ML-r2SCAN gives Ga2In2SrP (1 1 2) [#63] a surface formation energy of 0.5 J/m².

ML-r2SCAN gives Rh4Co (11-23) [#166] a surface formation energy of 2.2 J/m².